# ML estimates for real and hypothetical materials (not simulated directly)

With ML-r2SCAN, we obtain for Pu<sub>4</sub>Np<sub>6</sub>C<sub>5</sub>N<sub>20</sub> (No. 164) a formation energy per atom including spin-orbit coupling of -1.14 eV atom⁻¹.
Calculations on TaCuRh (No. 8) with ML-r2SCAN yield a formation energy per atom including spin-orbit coupling of -0.31 eV atom⁻¹.
Calculations on Ba<sub>2</sub>RhPdZn<sub>6</sub> (No. 225) with ML-r2SCAN yield a formation energy per atom including spin-orbit coupling of -0.41 eV atom⁻¹.
Calculations on Ba3V6Cr2Co3Ge9 (P-6m2) with ML-r2SCAN yield a formation energy per atom including spin-orbit coupling of -0.30 eV atom⁻¹.